Estimates, from a fitted model

Each compound, then its ML-estimated bandgap [electronvolts]
RbPr2Na3Te5 = 1.75
Al0.23Ga0.77AgO2 = 2.58
TbEu(VO4)2 = 3.07
In1.3Cu0.6Se2.4 = 1.04
Sc2GeO4 [#166] = 3.76
SnP2O4 = 4.09
NdDy3Cd4O10 [#8] = 3.50
Zn5Te4S = 2.22
Sr2Ca1.99Co0.01P2O = 1.76
Ge3CuSb2O9 = 2.76
Mo0.77Nb0.23Se2 [#194] = 1.11
Rb6SeBr4 = 3.56
K4MgW2.95Mo0.05O12 [P-1] = 4.40
K2Ge(AsSe3)2 [#14] = 1.68
Cu5GaS4 = 1.87
LaZnCuSe3 = 1.73